Output of a DFT surrogate (not first-principles results)

[ML-r²SCAN] largely disordered CaSr on amorphous Al2O3 with 7 O/nm² between them (remark: a learned potential made the glass; this method failed a lab check): gate electrode EWF = 3.14 eV
[ML-r²SCAN] Al3Ti on amorphous HfO2 with 4.5 O/nm² between them (remark: a learned potential made the glass; this method failed a lab check): gate electrode EWF = 3.59 eV
[ML-r²SCAN] crystalline MoScN2 on amorphous Al2O3 with 4.5 O/nm² between them (remark: a learned potential made the glass; this method failed a lab check): gate electrode EWF = 5.40 eV
[ML-r²SCAN] a-HfO₂–Os₃Sc interface (remark: a learned potential made the glass; this method failed a lab check): gate electrode EWF = 3.82 eV
[ML-r²SCAN] a-Al₂O₃–largely disordered RuPb interface (remark: a learned potential made the glass; this method failed a lab check): gate electrode EWF = 4.13 eV
[ML-r²SCAN] a-HfO₂–PtSb interface, interfacial oxygen 7 nm⁻² (remark: a learned potential made the glass; this method failed a lab check): gate electrode EWF = 5.59 eV
[ML-r²SCAN] IrW on amorphous Al2O3 (remark: a learned potential made the glass; this method failed a lab check): gate electrode EWF = 4.47 eV
[ML-r²SCAN] crystalline Ti3HfC4 on amorphous HfO2 (remark: a learned potential made the glass; this method failed a lab check): gate electrode EWF = 4.77 eV
[ML-r²SCAN] a-SiO₂–CrMo interface (remark: a learned potential made the glass; this method failed a lab check): gate electrode EWF = 3.99 eV
[ML-r²SCAN] a-Al₂O₃–MnMo interface (remark: a learned potential made the glass; this method failed a lab check): gate electrode EWF = 4.04 eV
[ML-r²SCAN] a-ZrO₂–largely disordered AlZn interface, interfacial oxygen 4.5 nm⁻² (remark: a learned potential made the glass; this method failed a lab check): gate electrode EWF = 3.62 eV
[ML-r²SCAN] a-Al₂O₃–largely disordered Al₃Ir interface (remark: a learned potential made the glass; this method failed a lab check): gate electrode EWF = 3.63 eV
[ML-r²SCAN] a-HfO₂–Ag₃Pt interface (remark: a learned potential made the glass; this method failed a lab check): gate electrode EWF = 4.30 eV
[ML-r²SCAN] crystalline Ti3Al on amorphous Al2O3 (remark: a learned potential made the glass; this method failed a lab check): gate electrode EWF = 3.74 eV
[ML-r²SCAN] a-SiO₂–crystalline WZr interface (remark: a learned potential made the glass; this method failed a lab check): gate electrode EWF = 3.72 eV
[ML-r²SCAN] a-ZrO₂–IrW interface (remark: a learned potential made the glass; this method failed a lab check): gate electrode EWF = 4.34 eV
[ML-r²SCAN] a-ZrO₂–SnZr interface (remark: a learned potential made the glass; this method failed a lab check): gate electrode EWF = 3.78 eV
[ML-r²SCAN] a-Al₂O₃–Os₃Y interface (remark: a learned potential made the glass; this method failed a lab check): gate electrode EWF = 3.60 eV
[ML-r²SCAN] AlCr on amorphous Al2O3 with 7 O/nm² between them (remark: a learned potential made the glass; this method failed a lab check): gate electrode EWF = 3.94 eV
[ML-r²SCAN] AlLu on amorphous ZrO2 (remark: a learned potential made the glass; this method failed a lab check): gate electrode EWF = 3.61 eV
[ML-r²SCAN] crystalline Ta3Lu on amorphous ZrO2 with 4.5 O/nm² between them (remark: a learned potential made the glass; this method failed a lab check): gate electrode EWF = 3.60 eV
[ML-r²SCAN] crystalline VN on amorphous HfSiO4 with 7 O/nm² between them (remark: a learned potential made the glass; this method failed a lab check): gate electrode EWF = 5.46 eV
[ML-r²SCAN] crystalline W3Al on amorphous ZrO2 (remark: a learned potential made the glass; this method failed a lab check): gate electrode EWF = 3.93 eV
[ML-r²SCAN] FeZr on amorphous HfO2 (remark: a learned potential made the glass; this method failed a lab check): gate electrode EWF = 3.51 eV
[ML-r²SCAN] crystalline Ni3Ir on amorphous HfO2 with 7 O/nm² between them (remark: a learned potential made the glass; this method failed a lab check): gate electrode EWF = 5.83 eV
[ML-r²SCAN] largely disordered Au3Al on amorphous SiO2 (remark: a learned potential made the glass; this method failed a lab check): gate electrode EWF = 4.44 eV
[ML-r²SCAN] a-ZrO₂–Cr₃Hf interface (remark: a learned potential made the glass; this method failed a lab check): gate electrode EWF = 3.86 eV
[ML-r²SCAN] La3In on amorphous Al2O3 (remark: a learned potential made the glass; this method failed a lab check): gate electrode EWF = 3.39 eV
[ML-r²SCAN] a-HfSiO₄–crystalline TaC interface (remark: a learned potential made the glass; this method failed a lab check): gate electrode EWF = 4.24 eV
[ML-r²SCAN] a-Al₂O₃–largely disordered HfPt interface (remark: a learned potential made the glass; this method failed a lab check): gate electrode EWF = 3.80 eV
[ML-r²SCAN] a-ZrO₂–Ti₃W interface, interfacial oxygen 4.5 nm⁻² (remark: a learned potential made the glass; this method failed a lab check): gate electrode EWF = 3.69 eV
[ML-r²SCAN] a-SiO₂–HfSb interface (remark: a learned potential made the glass; this method failed a lab check): gate electrode EWF = 4.27 eV